* TiZr2Ga4 (space group I4/mmm): ML-DFT-r2SCAN interband ε2 (3 eV) 15.3
* La2Fe3Ni4Sn7Rh6 (space group P-6m2): ML-DFT-r2SCAN volume 17.6 Å³ per atom
* Rb3Co2PtF9 (space group P-3m1): ML-DFT-r2SCAN hole mass (in the ab plane) 11.0 m_e
* Hf3MnGe4 (space group Pm): ML-DFT-r2SCAN reflectance (633 nm) 51.5 %
* YSb (100) (Fm-3m) grown on SrS2 (112) (I4/mcm): ML-r2SCAN+rVV10 shortest distance across 2.73 Å
* Au2B5 (space group C2/c): ML-DFT-r2SCAN density 10.0 g/cm³
* Ru3NiRh4 (space group I4/mmm): ML-DFT-r2SCAN resistivity times mean free path along best axis 6.63 ×10⁻¹⁶ Ω m²
* Ca4Y2Os3O2 (space group Imm2): ML-r2SCAN+rVV10 Poisson ratio 0.281
* BaAg2AsTe4 (space group I222): ML-r2SCAN+rVV10 density 6.17 g/cm³
* SrAgO2 (space group C2/m): ML-DFT-r2SCAN electron mass (along c) 2.22 m_e
* GeAu4GaSb8 (space group P4mm): ML-DFT-r2SCAN resistivity times mean free path along best axis 17.2 ×10⁻¹⁶ Ω m²
* LiVGaFe21O36 (space group Pma2): ML-r2SCAN+U predicted least direct gap slope with log volume 1.81 eV
* Ga8Si5Te (space group I-4): ML-r2SCAN+rVV10 Debye temperature 344 K
* Fe6AgAl (space group Cmmm): ML-DFT-r2SCAN size of the spin polarisation at Fermi level 40.8 %
* Y3Ir2Au3 (space group P-62m): ML-DFT-r2SCAN lowest plasmon 12.1 eV
* CsHgHfF7 (space group Cmcm): ML-r2SCAN shifted to the HSE06 gap birefringence at long wavelengths 0.0208
* ThV2CoCu4Cl14 (space group I-42m): ML-r2SCAN+U volume 22.6 Å³ per atom
* BiTeAt (space group P3m1), Te vacancy, at the allowed chemical potentials that minimize its formation energy: ML-r2SCAN with HSE06 band edges (remark: further charges may be stable) formation energy with Fermi level at valence band top (charge 0) 1.44 eV
* Cs4Co6Bi6Te11O45 (space group Cmc21): ML-r2SCAN+rVV10 and r2SCAN largest clamped film e31f 0.54 C/m²
* SrMn3Ge2 (space group P63/mmc): ML-DFT-r2SCAN reflectance (dip in reflectance) 33.9 %
* Ba2Mg3Zn4Ga5Ge6 (space group P4/mmm): ML-DFT-r2SCAN Poisson ratio 0.284
* Sc2VO4(PO4) (space group I-4m2), absolute temperature 300 K: ML-DFT-r2SCAN four phonon percent of heat carrying phonons scattering 12.5
* C10H14CoP8O2 (space group R3m): ML-r2SCAN+rVV10 mean sound speed 2.59 km/s
* Ti9ZnIn2 (space group P4/mmm): ML-DFT-r2SCAN hydrostatic bulk modulus 104 GPa